Estimates, from a fitted model

For each compound: ML-estimated incompressibility [GPa]; ML-estimated Debye θ [K]; ML-estimated heat of formation [eV/atom]
Ta2Pb4O9: 48.5 210 -2.07
rhombohedral Cl₆CoHf (No. 148): 14.7 190 -1.69
Ho₂Ru₂S₇: 111 340 -1.32
LaH11Cl2O13: 27.3 310 -1.03
orthorhombic Al₀.₅₅Fe₀.₄₅O₂H (No. 31): 158 750 -2.06
Sn₀.₉Ge₀.₁Se: 34.4 190 -0.43
Hf4ScN6: 232 490 -1.96
F2: 4.01 160 -0.22
diniobium trioxide (Nb₂O₃): 179 500 -2.56
Al₂BaBi₂O₇: 64 290 -2.50
CoNiTi: 182 420 -0.37
Eu2Cu5Ir3: 124 240 -0.22
Rb₀.₉₉₇Pb₀.₀₀₃AlSiO₄: 53 440 -3.14
ClI₄NO₆P₄: 15.1 180 -1.31
Tb₁.₇Bi₀.₃Ir₂O₇: 196 370 -2.14
monoclinic F₄RbZn (No. 14): 39.0 270 -2.48
tetragonal Al₀.₉₇Hg₀.₀₃ (No. 139): 76 410 -0.03
GeTiO3: 32.8 370 -2.50
CuS2P: 52 330 -0.29
CaFeGe₂O₆: 108 450 -2.22
Fe₂Sr: 60 250 0.17
FeH₆Zn₂: 73 460 -0.03
iron pernitride (FeN₂): 233 760 0.14
CaNaF3: 57 460 -3.72